ordered K0.5Rb0.5LiPaS3 [Cmcm, orthorhombic] / ML-r²SCAN / CBM effective mass 10.6 m₀
calcium scandium oxide [Cmcm, orthorhombic], temperature: 300 K / ML-r²SCAN / lattice thermal conductivity without isotope scattering 10.5 W/m·K
R-3m CuAlO2(01-12) on Pbcn CaB2O4(001) / ML-r2SCAN+rVV10 with HSE06 band edges / ΔEv (CuAlO2 relative to CaB2O4) 2.61 eV
V-terminated trivanadium silicide (001)/cobalt(0001) interface / ML-r2SCAN+rVV10 (remark: this method failed a lab check) / separation work 4.34 J/m^2
CaZn2O3 [Pnma, orthorhombic] / ML-r²SCAN / G-modulus 35.4 GPa
AlAs7(011) slab [P212121, orthorhombic], from the bulk band edges / ML-r2SCAN+rVV10 / ionization energy 5.13 eV
Zr12AlTl2Te9 [R3m, rhombohedral] / ML-r²SCAN / bulk modulus B 86 GPa
Co5Ge(100) slab [P21/m, monoclinic] / ML-r²SCAN / E_vac − EF 4.64 eV